Estimates from a network trained on simulations for possibly hypothetical materials (not calculations).

According to ML-r2SCAN, tetragonal Ti5W [P4/mmm, No. 123] has a reflectance dip wavelength of 485 nm.
According to ML-r2SCAN+rVV10, rhombohedral CsEuTe2 [R-3m, No. 166] has a reflectance dip wavelength of 599 nm.
According to ML-r2SCAN+rVV10, rhombohedral TlFe3Te5P [R-3m, No. 166] has a reflectance dip wavelength of 495 nm.
According to ML-r2SCAN, orthorhombic Ti13In3 [Amm2, No. 38] has a reflectance dip wavelength of 479 nm.
At the ML-r2SCAN level, hexagonal Ta4AuZnC2 [P-6m2, No. 187] shows a reflectance dip wavelength of 467 nm.
At the ML-r2SCAN level, hexagonal Zr21Zn21Pd19Rh11 [P-62m, No. 189] shows a reflectance dip wavelength of 576 nm.
According to ML-r2SCAN, monoclinic Au8Ge2Bi [C2/m, No. 12] has a reflectance dip wavelength of 515 nm.
At the ML-r2SCAN level, trigonal InSrGa2Si2 [P-3m1, No. 164] shows a reflectance dip wavelength of 553 nm.
At the ML-r2SCAN level, orthorhombic ordered Sr0.5Ca0.5Ga2 [Immm, No. 71] shows a reflectance dip wavelength of 462 nm.
According to ML-r2SCAN, hexagonal Sc6OsRb2 [P-6, No. 174] has a reflectance dip wavelength of 516 nm.
According to ML-r2SCAN, orthorhombic La3Sc5 [Cmmm, No. 65] has a reflectance dip wavelength of 534 nm.
At the ML-r2SCAN level, trigonal S5Ag4Zn4 [P-3m1, No. 164] shows a reflectance dip wavelength of 554 nm.
According to ML-r2SCAN, orthorhombic Sc2Ru2Au [Pnma, No. 62] has a reflectance dip wavelength of 473 nm.
At the ML-r2SCAN level, cubic Ni2ZrGa [Fm-3m, No. 225] shows a reflectance dip wavelength of 585 nm.
According to ML-r2SCAN, tetragonal YCo2B2C [I4/mmm, No. 139] has a reflectance dip wavelength of 554 nm.
According to ML-r2SCAN, Hf4Ir3Zn [I4/mmm] has a reflectance dip wavelength of 426 nm.